Approximate values from a learned model for real and hypothetical materials (not first-principles results).

According to ML-r2SCAN+U, MoO(SeO4) [P-1] has a lead of parallel spins over the best other order of -7 meV per magnetic atom.
According to ML-r²SCAN, Sc6Gd2O [Fm-3m] has a Poisson ratio of 0.28.